1L HfS₂ supported on Cu (110) by ML-r2SCAN+rVV10 => rigid work of separation 1.13 J/m2
1L MoS₂ supported on Ru (10-11) by ML-r2SCAN+rVV10 => rigid work of separation 1.86 J/m2
1L BiOCl supported on TiTe₂ by ML-r2SCAN+rVV10 => rigid work of separation 0.22 J/m2
monolayer WSe2 on Cu(111) by ML-r2SCAN+rVV10 => rigid work of separation 0.78 J/m2
1L MoSSe (Se side down) supported on Ta₂Se by ML-r2SCAN+rVV10 => rigid work of separation 0.34 J/m2
1L SnSe supported on Ga (010) by ML-r2SCAN+rVV10 => rigid work of separation 1.05 J/m2
1L GaS supported on VTe₂ by ML-r2SCAN+rVV10 => rigid work of separation 0.25 J/m2
monolayer WSi2N4 on graphite by ML-r2SCAN+rVV10 => rigid work of separation 0.35 J/m2
1L ZrS₃ supported on TiTe₂ by ML-r2SCAN+rVV10 => rigid work of separation 0.28 J/m2
1L MoTe₂ supported on Pt (110) by ML-r2SCAN+rVV10 => rigid work of separation 1.77 J/m2
1L α-In₂Se₃ (tetrahedral In down) supported on Bi (0001) by ML-r2SCAN+rVV10 => rigid work of separation 0.24 J/m2
1L ZrNCl supported on Os (10-10) by ML-r2SCAN+rVV10 => rigid work of separation 0.46 J/m2
1L SnSe₂ supported on ZrSiTe by ML-r2SCAN+rVV10 => rigid work of separation 0.26 J/m2
1L ZrSe₂ supported on Hf (10-10) by ML-r2SCAN+rVV10 => rigid work of separation 2.39 J/m2
1L ZrSe₃ supported on CoSi₂ (111) by ML-r2SCAN+rVV10 => rigid work of separation 0.87 J/m2
1L phosphorene supported on Al (100) by ML-r2SCAN+rVV10 => rigid work of separation 0.70 J/m2